Machine-learning estimates, not calculations

formula  method  remark  result
I4/mmm In (101)/Pm3̄n Nb₃Au (100) interface  surrogate r2SCAN+rVV10  -  separation work 2.59 J m-2
Fm-3m HoTe(100) on Cmce LaOS(201)  surrogate r2SCAN+rVV10  this method failed a lab check: work of separation  separation work 1.17 J m-2
Pnma FeB (210)/P6₃/mmc Tb (101̄0) interface  surrogate r2SCAN+rVV10  -  separation work 3.6 J m-2
Pm3̄n W (100)/P4₁32 Mo₃Al₂C (100) interface  surrogate r2SCAN+rVV10  -  separation work 5.61 J m-2
Pnma Cr₃C (011)/Pnnm FeAs₂ (010) interface  surrogate r2SCAN+rVV10  this method failed a lab check: work of separation  separation work 3.17 J m-2
F-43m ScAuSn(100) on I4/mmm Na2HgO2(001)  surrogate r2SCAN+rVV10  -  separation work 1.48 J m-2
Fm-3m Rh(100) on Fdd2 PdF4(110)  surrogate r2SCAN+rVV10  this method failed a lab check: work of separation  separation work 2.47 J m-2
Hf (0001)/HfSiO₄ (100) (zircon type) interface  surrogate r2SCAN+rVV10  this method failed a lab check: a work of adhesion's change between two substrates  ideal work of separation (W_sep) 1.72 J m-2
I4/mmm Mn₂Au (001)/Cmcm InI (111) interface  surrogate r2SCAN+rVV10  this method failed a lab check: work of separation  separation work 1.35 J m-2
Fm3̄m ZrN (100)/Fd3̄m Bi₂Ir₂O₇ (100) interface  surrogate r2SCAN+rVV10  -  separation work 2.81 J m-2
Pmc21 AlInN2(010) [wurtzite (10-10)] on P-3m1 BaMg2P2(10-11)  surrogate r2SCAN+rVV10  -  separation work 1.18 J m-2
P63/mmc TaS2(0001) on I-42d CuGaSe2(103)  surrogate r2SCAN+rVV10  this method failed a lab check: work of separation  separation work 0.38 J m-2
Im-3m Li(110) on Pm-3m PbTiO3(100)  surrogate r2SCAN+rVV10  this method failed a lab check: work of separation  separation work 1.92 J m-2
Pmmn Cu₃Ge (100)/Pm3̄m AuZn (110) interface  surrogate r2SCAN+rVV10  -  separation work 2.33 J m-2
Pm-3m LaCd(110) on Fm-3m Pd(110)  surrogate r2SCAN+rVV10  -  separation work 4.27 J m-2
Ba (110)/WSi₂ (001) (molybdenum disilicide type) interface  surrogate r2SCAN+rVV10  this method has passed no lab check, and failed one on pairs that react  ideal work of separation (W_sep) 2.32 J m-2
Cmcm ScGe (111)/I4/mmm In (110) interface  surrogate r2SCAN+rVV10  -  separation work 1.27 J m-2
I4/mmm HfH₂ (101)/P6₃/mmc Ru (101̄0) interface  surrogate r2SCAN+rVV10  -  separation work 4.07 J m-2
I4₁md NbP (103)/R3m NiS (022̄1) interface  surrogate r2SCAN+rVV10  -  separation work 1.69 J m-2
P63/mmc Dy(0001) on Pm-3m Na3OCl(110)  surrogate r2SCAN+rVV10  this method failed a lab check: work of separation  separation work 1.22 J m-2
Tl(0001) on Mo-ended Mo3Si(110) (A15 structure)  surrogate r2SCAN+rVV10  this method has passed no lab check, and failed one on pairs that react  ideal work of separation (W_sep) 2.23 J m-2
Pmmn Ag₃Sn (100)/P6̄m2 WC (101̄0) interface  surrogate r2SCAN+rVV10  -  separation work 2.03 J m-2
Pm-3m Pd3Sn(111) on P4/mmm Sr2Nb5O9(001)  surrogate r2SCAN+rVV10  -  separation work 1.41 J m-2
Pnnm CuSe₂ (001)/I4₁/amd ScVO₄ (110) interface  surrogate r2SCAN+rVV10  this method failed a lab check: work of separation  separation work 0.32 J m-2